Neural-network predictions:

[ML-DFT-HSE06] BeCd4S5 (I-4): optical dielectric constant = 5.20
[ML-DFT-HSE06] PbGe4O9 (P321): optical dielectric constant = 3.49
[ML-DFT-r2SCAN] Sc3Y3Ac2Se12 (P-4n2): electronic contribution to the dielectric constant from r2SCAN = 8.2
[ML-DFT-HSE06] Au2Ba5O8 (I4/mmm): optical dielectric constant = 4.23
[ML-DFT-r2SCAN] MgNaAs (F-43m): optical dielectric constant = 6.65
[ML-DFT-r2SCAN] Y2S3 (R-3c): optical dielectric constant = 5.60
[ML-DFT-r2SCAN] SnZr2HfO8 (P4/mcc): electronic contribution to the dielectric constant from r2SCAN = 4.64
[ML-DFT-r2SCAN] CsNaMoO3·3H2O (P31c): optical dielectric constant = 2.52